Y6Ti4Sb5Te3O2 (R-3m, #166); ML-r2SCAN+rVV10; fraction of incident sunlight absorbed by an opaque specimen: 59.1 %